Neural-network predictions for known or invented materials (not calculations).

With an ML model of a dielectric-dependent hybrid + SOC, we obtain for a LaInO3/CaSnO3 heterostructure (substrate: PbZr0.25Sn0.75O3(001)) (remark: this method failed a lab check) a conduction band lineup (CaSnO3 measured from LaInO3) of -1.32 eV.
With an ML model of a dielectric-dependent hybrid + SOC, we obtain for PbTi0.5Ge0.5O3/PbHf0.75Ti0.25O3 on La0.5Y0.5ScO3(001) (remark: this method failed a lab check) a conduction band lineup (PbHf0.75Ti0.25O3 measured from PbTi0.5Ge0.5O3) of 0.15 eV.
With an ML model of a dielectric-dependent hybrid + SOC, we obtain for a La0.5Bi0.5Al0.75Sc0.25O3/CaHfxTi1−xO3 (x = 0.5) heterostructure (substrate: AgTaO3(001)) (remark: this method failed a lab check) a conduction band lineup (CaHf0.5Ti0.5O3 measured from La0.5Bi0.5Al0.75Sc0.25O3) of 0.18 eV.
With an ML model of a dielectric-dependent hybrid + SOC, we obtain for PbHfO3/Sr0.5Pb0.5SnO3 on PbZr0.75Ti0.25O3(001) (remark: this method failed a lab check) a conduction band lineup (Sr0.5Pb0.5SnO3 measured from PbHfO3) of -0.57 eV.
Calculations on Ba0.5Pb0.5ZrO3/LaAl0.5Sc0.5O3 on LaLuO3(001) with an ML model of a dielectric-dependent hybrid + SOC (remark: this method failed a lab check) yield a conduction band lineup (LaAl0.5Sc0.5O3 measured from Ba0.5Pb0.5ZrO3) of 1.28 eV.
With an ML model of a dielectric-dependent hybrid + SOC, we obtain for a SrTiO3/BaxCa1−xTiO3 (x = 0.5) heterostructure (substrate: Ba0.5Ca0.5Zr0.5Hf0.5O3(001)) (remark: this method failed a lab check) a conduction band lineup (Ba0.5Ca0.5TiO3 measured from SrTiO3) of -0.12 eV.
With an ML model of a dielectric-dependent hybrid + SOC, we obtain for a β-AlxIn1−xGaO3 (x = 0.75)/β-(AlxGa1−x)2O3 (x = 0.25) heterostructure (substrate: β-Al1.25In0.25Ga0.5O3(−201)) (remark: this method failed a lab check) a conduction band lineup (β-Al0.5Ga1.5O3 measured from β-Al0.75In0.25GaO3) of -0.17 eV.
With an ML model of a dielectric-dependent hybrid + SOC, we obtain for BaTiO3/PbZr0.25Ge0.75O3 on BaSnO3(001) (remark: this method failed a lab check) a conduction band lineup (PbZr0.25Ge0.75O3 measured from BaTiO3) of 0.38 eV.